ML-r2SCAN+rVV10 with HSE06 band edges gives NiAl (110)/corundum-type In₂O₃ (011̄2) an electron Schottky barrier of -0.4 eV.
ML-r2SCAN with HSE06 band edges predicts that S_P in Ba₂TiSiHg₃P₁₂ (space group P1, #1) (remark: further charges may be stable) has a (+1/0) defect level above the top of the valence band of 0.9 eV.
ML-r2SCAN+rVV10 with HSE06 band edges predicts that Tl (0001)/CaZrO₃ (001) has an electron Schottky barrier of 1.8 eV.
ML-DFT-HSE06 gives BaNi2O3 (space group Immm) an ε∞ of 4.7.
ML-r2SCAN+rVV10 predicts that the (101̄0) CoHf₃S₆ surface (space group P31m, #157) has a work function φ of 4.8 eV.
ML-DFT-HSE06 predicts that the (221) AlMoO(PO₄)₂ surface (space group P4/ncc, #130) (from the bulk band edges) has an ionization potential (IP) of 8.4 eV.
ML-r2SCAN+rVV10 with HSE06 band edges gives a film of cubic RbI (100) on tetragonal Ba₃SiO₅ (112) a valence band offset ΔEv (positive if lower in Ba₃SiO₅) of -1.4 eV.
ML-r2SCAN+rVV10 gives I4/mmm SrO2(001) on P-3m1 MgBr2(0001) (remark: this method failed a lab check) a work of separation (WoS) of 0.3 J/m2.